Surrogate-model predictions for possibly hypothetical materials (not calculations).

compound; symmetry; case; method; remark; result
Ti6SiN3; P2_1/c, #14; -; ML-r²SCAN; -; Drude plasma energy ħΩ_p 2.5 eV
TaBaGe3(100) slab; I4mm, #107; -; ML-RPBE; -; energy of nitrogen adsorption with the revised Perdew–Burke–Ernzerhof (RPBE) functional -1.0 eV
Ge(110) with an AgCuS(010) overlayer; -; -; ML-r²SCAN+rVV10; this method failed a lab check; W_sep 1.3 J/m²
I-42d CuGaSe2(110) on Ibam Na3AgO2(001); -; -; ML-r²SCAN+rVV10; this method failed a lab check; W_sep 0.7 J/m²
Sc2Te2S; R-3m; Sc and Te on each other's sites, charge: 0; ML-r²SCAN+rVV10; -; close anti-site pair energy 5.8 eV
Sr2ZrSnTe2O10; P-1; -; ML-r²SCAN; -; clamped-ion dielectric permittivity ε(∞) 4.0
Al3Sc(111)–baddeleyite-type HfO2(111) interface; -; -; ML-r²SCAN+rVV10 with HSE06 band edges; -; φ_Bn 1.4 eV
AlMgCe3S7(11-20) slab; P6_3, #173; -; ML-r²SCAN; -; ionization energy 4.2 eV
In0.5Ga0.5As0.0625Sb0.9375/InP on In0.125Al0.875Sb(001); -; -; ML-HSE06 with spin–orbit coupling; this method failed a lab check; conduction band offset E_c(InP) − E_c(In0.5Ga0.5As0.0625Sb0.9375) -0.2 eV
Mo2InYO8(0001) slab; P-3m1, #164; from the bulk band edges; ML-HSE06; -; ionization energy 7.4 eV
amorphous Si0.89Sr0.11O1.37N0.34; -; -; ML-HSE06; a learned potential made the glass; predicted electronic gap counting tail states 4.6 eV
Ga2CdCa2Te5O; P2_1, #4; Va_Ca migration, ion charge: 2, path: the easiest; ML-HSE06 on a learned potential's paths; -; diffusion energy barrier 1.1 eV
Pd4SrBaSi4(001) slab; P4/mmm, #123; -; ML-r²SCAN; -; WF 1.4 eV
Au(100) deposited on MgBr2(0001); -; -; ML-r²SCAN+rVV10 with HSE06 band edges; this method failed a lab check; φ_Bn 2.0 eV
TlInTi8Si2C6; P-3m1, #164; -; ML-r²SCAN; -; formation energy from the elements -0.8 eV atom⁻¹
Si(111) contacted by ZrRu, with segregated Sr; -; -; ML-r²SCAN with HSE06 band edges; this method failed a lab check; φ_Bn 0.4 eV
P63/mmc Zr(10-10) on R-3m RbDyS2(10-14); -; -; ML-r²SCAN+rVV10 with HSE06 band edges; "this method failed a lab check; 4f levels left out"; φ_Bn 0.4 eV
amorphous Se53S32Sb15; -; -; ML-r²SCAN+rVV10; a learned potential made the glass; energy of formation 0.0 eV atom⁻¹
La4Zn3Ga3Ag12; Pmmm; -; ML-r²SCAN; -; formation energy from the elements -0.3 eV atom⁻¹
Zn4TiZr3(100) slab; P4/mmm, #123; -; ML-r²SCAN; -; surface energy 2.0 J/m²
CuPd(110) on CaTiO3(100) (orthorhombic perovskite structure); -; -; ML-r²SCAN+rVV10; this method failed a lab check; W_sep 1.1 J/m²
Zr2Rh2Ge3; Cmcm; neutral Rh vacancy, Rh-rich; ML-r²SCAN; -; formation enthalpy 1.6 eV
NiGeAs4; P21/c; -; ML-r²SCAN; -; Drude plasma energy ħΩ_p 2.8 eV
CaTl2O2; P-3m1, #164; Ag_Tl defect; ML-r²SCAN with HSE06 band edges; further charges may be stable; (0/−) charge transition level above the VBM 1.1 eV